Calculated results with some random noise added

Q: What does approximate HSE06 give for the B_Ga-Si_Ga complex in ZB GaAs?
A: The binding energy (positive if they attract) (between neutral defects) is -0.19 eV.

Task: estimate the approximate HSE06 result for the first-neighbour pair formed by F on the O sublattice and the Si_Sc substitutional defect in bixbyite Sc2O3.
Answer: complex binding energy with E_F at the host's own trapped hole's level 0.16 eV

Q: What does approximate HSE06 give for substitutional Ba on the Hf site and Ti on the Hf sublattice on neighbouring sites in monoclinic HfO2 (P21/c) (remark: the host may rearrange around Ba_Hf–Ti_Hf(0); the host may rearrange around Ba_Hf(0))?
A: The reaction energy gain for Ba_Hf(0) + Ti_Hf(0) → Ba_Hf–Ti_Hf(0) is 1.22 eV.

Task: estimate the approximate HSE06 result for hafnium on the silicon site paired with the silicon vacancy in α-quartz SiO2 (remark: Hf_Si–v_Si can rearrange into a lower defect).
Answer: fixed-charge binding energy (q = 0) 2.65 eV

Task: estimate the approximate HSE06 result for P substituting for Si next to Al occupying one Si site in 4H-SiC.
Answer: reaction energy gain for Al_Si(-1) + P_Si(+1) → Al_Si–P_Si(0) 0.57 eV

Task: estimate the approximate HSE06 result for interstitial H beside a Ga_Sn substitution in rutile SnO2.
Answer: pair binding energy (Ga_Sn(-1) + H_i(+1) → Ga_Sn–H_i(0)) 0.66 eV

Q: What does approximate HSE06 give for a complex of substitutional B on the Be sublattice and a H atom at an interstitial site in wurtzite BeO (remark: B_Be–H_i(-4) may not be converged)?
A: The binding energy (positive if they attract) (B_Be(-3) + H_i(-1) → B_Be–H_i(-4)) is 0.27 eV.

Q: What does approximate HSE06 give for N on O's site next to Sn on Ga's site in InGaZnO4 (P2/m) (an ordered alloy)?
A: The charge-neutral pair binding energy is 2.02 eV.

Q: What does approximate HSE06 give for a nearest-neighbor pair of a H_i interstitial and a N atom occupying an O site in litharge-type SnO?
A: The binding energy (positive if they attract) (N_O(-1) + H_i(+1) → N_O–H_i(0)) is 0.51 eV.

Q: What does approximate HSE06 give for a N_O substitution beside La in place of one Zr atom in Hf0.5Zr0.5O2 in hafnia's polar orthorhombic form, with Hf and Zr in alternate (001) planes?
A: The binding energy (positive if they attract) (between neutral defects) is 2.2 eV.

Q: What does approximate HSE06 give for a vacancy left by a missing F atom next to a single Ca vacancy in CaF2 (Fm-3m)?
A: The binding energy (positive if they attract) (v_Ca(-1) + v_F(+1) → v_Ca–v_F(0)) is 0.36 eV.

Task: estimate the approximate HSE06 result for F on O's site next to interstitial H in Si2N2O (Cmc21).
Answer: pair binding energy (F_O(+1) + H_i(+1) → F_O–H_i(+2)) -1.6 eV